# A fitted model's guesses

Cu₆Zn₃Sn₃Se₄S₈ (#8), titanium substituting for copper, at the chemical potential limit most favorable to the defect by ML-r²SCAN with HSE06 band edges (remark: further charges may be stable) => energy of defect formation with the Fermi level at the gap centre 2.19 eV
La3YO6 (R-3), Mn on Y's site, in the growth that favours it most by ML-r²SCAN with HSE06 band edges (remark: further charges may be stable) => energy of defect formation with the Fermi level at the gap centre 0.85 eV
YScO3 (Pnma), Cl on O's site, in the growth that favours it most by ML-r²SCAN with HSE06 band edges (remark: further charges may be stable) => energy of defect formation with the Fermi level at the gap centre 0.97 eV
Sr₂GaAlSe₅ (#36), promethium substituting for strontium by an ML model of the study of a defect (r²SCAN, against HSE06's band edges) (remark: further charges may be stable) => defect formation energy at mid-gap under the most favorable growth conditions -0.15 eV
BaTiBeSnAs4 (I-42d), Be vacancy, in the growth that favours it most by ML-r²SCAN+rVV10 with HSE06 band edges (remark: further charges may be stable) => energy of defect formation with the Fermi level at the gap centre 1.02 eV
Ba4Th3BeTl2O14 (Fd-3m), O vacancy, in the growth that favours it most by ML-r²SCAN with HSE06 band edges (remark: further charges may be stable) => energy of defect formation with the Fermi level at the gap centre 0.95 eV
MgB₇ (#74), beryllium substituting for boron, at the chemical potential limit most favorable to the defect by ML-r²SCAN with HSE06 band edges (remark: further charges may be stable) => energy of defect formation with the Fermi level at the gap centre 1.42 eV
Ca2NF (Fd-3m), S on F's site, in the growth that favours it most by ML-r²SCAN with HSE06 band edges (remark: further charges may be stable) => energy of defect formation with the Fermi level at the gap centre 0.94 eV
CdGa₂S₄ (#12), sulfur vacancy defect, at the chemical potential limit most favorable to the defect by ML-r²SCAN with HSE06 band edges (remark: further charges may be stable) => energy of defect formation with the Fermi level at the gap centre 0.96 eV
NbS₄ (#15), selenium substituting for sulfur, at the chemical potential limit most favorable to the defect by ML-r²SCAN+rVV10 with HSE06 band edges (remark: further charges may be stable) => energy of defect formation with the Fermi level at the gap centre 0.13 eV
CaGeO₃ (#2), chlorine in an interstitial position, at the chemical potential limit most favorable to the defect by ML-r²SCAN with HSE06 band edges (remark: further charges may be stable) => energy of defect formation with the Fermi level at the gap centre 2.28 eV
Sr3BiN (Pm-3m), C on Bi's site, in the growth that favours it most by ML-r²SCAN+rVV10 with HSE06 band edges (remark: further charges may be stable) => energy of defect formation with the Fermi level at the gap centre 3.70 eV
HfV2O7 (Pa-3), Fe on Hf's site, in the growth that favours it most by ML-r²SCAN with HSE06 band edges (remark: further charges may be stable) => energy of defect formation with the Fermi level at the gap centre 1.66 eV
Ti₃SnO₈ (#71), copper substituting for tin by an ML model of the study of a defect (r²SCAN, against HSE06's band edges) (remark: further charges may be stable) => defect formation energy at mid-gap under the most favorable growth conditions 0.85 eV
Mg6Zn2Te3Se4S (P21/m), F on Se's site, in the growth that favours it most by ML-r²SCAN+rVV10 with HSE06 band edges (remark: further charges may be stable) => energy of defect formation with the Fermi level at the gap centre 1.40 eV
Bi₂₅GaO₃₉ (#1), indium substituting for bismuth, at the chemical potential limit most favorable to the defect by ML-r²SCAN with HSE06 band edges (remark: further charges may be stable) => energy of defect formation with the Fermi level at the gap centre 0.66 eV
MgZn₃Se₄ (#215), cerium substituting for zinc, at the chemical potential limit most favorable to the defect by ML-r²SCAN with HSE06 band edges (remark: further charges may be stable) => energy of defect formation with the Fermi level at the gap centre 1.37 eV
Ag2SbHWS6 (R-3), Br on S's site, in the growth that favours it most by ML-r²SCAN with HSE06 band edges (remark: further charges may be stable) => energy of defect formation with the Fermi level at the gap centre 0.94 eV
CaCN₂ (#166), sulfur substituting for nitrogen, at the chemical potential limit most favorable to the defect by ML-r²SCAN with HSE06 band edges (remark: further charges may be stable) => energy of defect formation with the Fermi level at the gap centre 4.19 eV
HoSeBr (Pmmn), interstitial H by an ML model of the study of a defect (r²SCAN+rVV10, against HSE06's band edges) (remark: further charges may be stable) => defect formation energy at mid-gap under the most favorable growth conditions 1.84 eV
ScAl₃N₄ (#8), chlorine in an interstitial position by an ML model of the study of a defect (r²SCAN, against HSE06's band edges, with one trapped carrier's self-interaction removed) (remark: further charges may be stable) => defect formation energy at mid-gap under the most favorable growth conditions 6.38 eV
zinc-blende MgTe, chlorine substituting for tellurium by an ML model of the study of a defect (r²SCAN+rVV10, against HSE06's band edges) (remark: further charges may be stable) => defect formation energy at mid-gap under the most favorable growth conditions 0.54 eV
CdZnSe₂ (#33), selenium antisite on the cadmium site, at the chemical potential limit most favorable to the defect by ML-r²SCAN with HSE06 band edges (remark: further charges may be stable) => energy of defect formation with the Fermi level at the gap centre 1.51 eV
ZnTe2O5 (Pbcn), Zn vacancy, in the growth that favours it most by ML-r²SCAN with HSE06 band edges (remark: further charges may be stable) => energy of defect formation with the Fermi level at the gap centre 0.54 eV
ZnTiO₃ (#161), thallium substituting for zinc, at the chemical potential limit most favorable to the defect by ML-r²SCAN with HSE06 band edges (remark: further charges may be stable) => energy of defect formation with the Fermi level at the gap centre 0.46 eV
SrTeSe₂ (#6), hydrogen in an interstitial position, at the chemical potential limit most favorable to the defect by ML-r²SCAN+rVV10 with HSE06 band edges (remark: further charges may be stable) => energy of defect formation with the Fermi level at the gap centre 1.30 eV
Hg₃CdTe₄ (#215), copper in an interstitial position by an ML model of the study of a defect (r²SCAN+rVV10, against HSE06's band edges) (remark: further charges may be stable) => defect formation energy at mid-gap under the most favorable growth conditions 0.40 eV
ZnGa₂Se₄ (#82), magnesium substituting for gallium, at the chemical potential limit most favorable to the defect by ML-r²SCAN with HSE06 band edges (remark: further charges may be stable) => energy of defect formation with the Fermi level at the gap centre 0.37 eV
Sn₂(SO₄)₃ (#2), chlorine substituting for oxygen, at the chemical potential limit most favorable to the defect by ML-r²SCAN+rVV10 with HSE06 band edges (remark: further charges may be stable) => energy of defect formation with the Fermi level at the gap centre 1.88 eV
Sn₃GeO₈ (#71), chlorine in an interstitial position by an ML model of the study of a defect (r²SCAN, against HSE06's band edges) (remark: further charges may be stable) => defect formation energy at mid-gap under the most favorable growth conditions 6.13 eV
SrHfS₃ (#62), ruthenium substituting for hafnium, at the chemical potential limit most favorable to the defect by ML-r²SCAN with HSE06 band edges (remark: further charges may be stable) => energy of defect formation with the Fermi level at the gap centre 1.25 eV
Pd3As2S6 (Ccce), Ni on Pd's site, in the growth that favours it most by ML-r²SCAN with HSE06 band edges (remark: further charges may be stable) => energy of defect formation with the Fermi level at the gap centre 0.34 eV